These calculated values have been blurred a little, so none is exact

At the approximate hybrid DFT (HSE06) level, the titanium-silicon pair (Ti_{Si}–Si_{C}) in 4H-carborundum shows a transition level above valence band (+3/+1) of 0.33 eV.
According to approximate hybrid DFT (HSE06), Hf on Al's site next to Hf on Al's site in alpha-Al2O3 in R-3c (remark: some electrons of Hf_Al–Hf_Al(-3) may be the host's own; some electrons of Hf_Al(-2) may be the host's own) has a binding energy (positive if they attract) (Hf_Al(-2) + Hf_Al(-1) → Hf_Al–Hf_Al(-3)) of 1.96 eV.